About these data: all values are estimated by a machine-learned model of the named method and are neither calculated nor measured. Some random noise has been added.

We consider Zr on C's site next to interstitial Zr in C (Fd-3m), for which the surrogate HSE06 pair binding energy (neutral defects, positive means attraction) is 3.8 eV.
Based on surrogate HSE06, the Eb (neutral pair from neutral constituents, isolated defects minus complex) for the P-Ru pair (P_Si–Ru_i) in sinoite (disilicon dinitride oxide) is estimated at 2.34 eV.
[surrogate HSE06] The pair stabilization energy (energy saved by combining two neutral defects into a neutral complex) for the nearest-neighbour configuration of Na at a site normally held by Te and one vanadium atom adsorbed on the sheet in ML MoTe$_{2}$ is 1.2 eV.
[surrogate HSE06] The pair binding energy (> 0 is attractive) for neutral pair from neutral constituents for Scᵢ–Cuᵢ in hexagonal La₂O₃ is about 1.1 eV.
Result for bromine replacing oxygen neighboring carbon replacing oxygen in cuprite (Cu2O), surrogate HSE06 level, binding energy (positive if they attract) (between neutral defects): 2.6 eV.
With the surrogate HSE06 functional, the binding energy (neutral pair from neutral constituents, positive if bound) for the Au-Au pair (Au(Sn)–Au(i)) in cassiterite (SnO2) works out to 1.70 eV.
For the Alᵢ-Auᵢ complex in CuAu-I ordered As₂GaIn (#115, ordered alloy structure), the surrogate HSE06 E_bind (positive = bound) for neutral defects is 0.53 eV.
Checked the surrogate HSE06 binding energy Eb (positive = bound) for neutral pair from neutral constituents for the Ge_Al–W_Al center in zinc-blende aluminum arsenide and got 0.4 eV.
Surrogate HSE06 | an adsorbed W atom with the Pd-on-Mo substitution as its nearest neighbour in ML MoS$_{2}$ | pair binding energy (energy of the isolated neutral defects minus that of the neutral pair) | 4.8 eV
The surrogate HSE06 value of the binding energy (positive if they attract) (between neutral defects) for Ta on W's site next to Ta on W's site in 2H-WSe2 (P63/mmc) is about 0.4 eV.
With the surrogate HSE06 functional, the binding energy (positive if they attract) (between neutral defects) for the Coᵢ–N_O center in rutile titania works out to 3.1 eV.
Applied to the Mg_In–O_P center in InP, surrogate HSE06 gives the association energy (energy released on pairing) for neutral defects as 1.79 eV.
Applied to a Br–As defect pair (Br$_{\mathrm{Te}}$–As$_{\mathrm{Zn}}$) in zinc telluride, surrogate HSE06 gives the pair binding energy (energy released on pairing) for neutral pair from neutral constituents as about 0.7 eV.
What does surrogate HSE06 give for the binding energy (positive if they attract) (between neutral defects) of an Y vacancy paired with a Co interstitial defect in cubic Y₂O₃ (#206)? about 8.21 eV.
Applied to vanadium at an interstitial site complexed with silver at an interstitial site in C-type Y₂O₃, surrogate HSE06 gives the binding energy Eb (neutral pair from neutral constituents, energy released on pairing) as 0.4 eV.
In this work, the E_bind for neutral pair from neutral constituents (> 0 is attractive) for a vacancy of As next to Cu on Ga's site in zinc-blende GaAs (F-43m) at the surrogate HSE06 level is 1.4 eV.
